Calculated results with some random noise added

[approximate HSE06] monoclinic HfO2 (P21/c), In on Hf's site next to S on O's site (remark: a level of In_Hf–S_O may be missing): (+/-) thermodynamic transition level below the conduction band edge = 4.15 eV
[approximate HSE06] ordered Hf0.5Zr0.5O2 (Pc), Sc–Sc complex (Sc_Hf–Sc_Hf), alloy with ordered site occupancy (remark: the host may rearrange around Sc_Hf–Sc_Hf(+1)): (+/0) thermodynamic transition level below the conduction band edge = 5.27 eV